In place of calculations or measurements, all entries below give a machine-learned model's estimate of what the named method would yield. Some random noise has been added.

Question: For the interface between Ir(001) and RuB2(110) (ruthenium diboride structure) containing a sheet density of 4.6e14 Cl atoms per cm² (remark: not checked against measurements), what is the impurity-modified work of separation in surrogate r2SCAN? Answer: 0.6 J/m².
In surrogate r2SCAN, the interfacial segregation energy (energy at the preferred interface site, taking the semiconductor interior as zero) associated with a substitutional C atom sitting between the amorphous Lu0.8Nb0.2O1.7 film and the Ge(001) surface (remark: an idealized interface; a learned potential made the glass) is about -0.8 eV.
The surrogate HSE06 number for the association energy (energy released on pairing, with all species neutral) of germanium containing substitutional C on the Ge site and Cr on a host lattice site as nearest neighbours is about 0.42 eV.
System: H on a host lattice site directly beside Li at an interstitial site in Si; functional: surrogate HSE06; neutral binding energy (referenced to the two isolated neutral defects, positive if pairing is favoured): about 1.9 eV.
Surrogate r2SCAN+rVV10 separation energy per unit area (after relaxation, impurity kept on the side that minimizes the energy) for rock salt-type SrO(110) covered first with B at 11.6 atoms per nm² and then with Sn(100) (remark: this method failed a lab check: a work of adhesion's change between two substrates): 1.2 J/m2.
The surrogate r2SCAN+rVV10 data give the separation energy per unit area (after relaxation, impurity kept on the side that minimizes the energy) for the Nb(110)/La2O3(0001) (A-type sesquioxide structure) boundary decorated with Cl at a coverage of 1 ML (remark: this method failed a lab check: a work of adhesion's change between two substrates) as about 1.0 J/m2.
The surrogate HSE06 interstitial trapping energy for F at an interstitial site attached to the dopant-decorated vacancy Te2V in Si (Fd-3m) (remark: all defects neutral) is about 2.46 eV.
With the surrogate HSE06 functional, the defect-defect binding energy for N on the As sublattice next to one Zn atom in place of a host B atom in zinc-blende BAs (remark: all defects neutral) works out to 1.6 eV.
System: an interstitial Zn atom at the boundary between Si(001) and a film of amorphous Si0.9Ge0.1O2 (remark: an idealized interface; a learned potential made the glass); functional: surrogate r2SCAN; interfacial segregation energy: about -3.48 eV.
Density functional theory with surrogate HSE06 puts the complex binding energy (sum of the two neutral formation energies minus that of the neutral pair) for the nearest-neighbour pair of the H-on-C substitution and substitutional O on the C site in SiC (F-43m) at 2.13 eV.
The value we adopt for the surrogate r2SCAN relaxed work of separation of a film of Ru(0001) on YVO4(100) (zircon structure) with 4.5e14 B atoms per square centimetre at the interface (remark: not checked against measurements) is 0.91 J/m².
Density functional theory with surrogate r2SCAN puts the interfacial dopant segregation energy for one Zn atom in place of a host Ge atom at the interface that Ge(001) forms with amorphous Tm0.9Zn0.1O1.45 (remark: an idealized interface; a learned potential made the glass) at about -0.03 eV.
The value we adopt for the surrogate HSE06 pair stabilization energy (energy saved by combining two neutral defects into a neutral complex) of Cu on the B sublattice next to an extra Ag atom between lattice sites in zinc-blende BAs is 3.0 eV.
In the case of the Ta(110)/bixbyite-type Sc2O3(110) interface after the addition of Zr at a dose of 4.4e14 cm^-2 (remark: this method failed a lab check: a work of adhesion's change between two substrates), the work of separation (relaxed, with the impurity staying on whichever surface gives the lower energy) from surrogate r2SCAN+rVV10 is 2.4 J/m2.
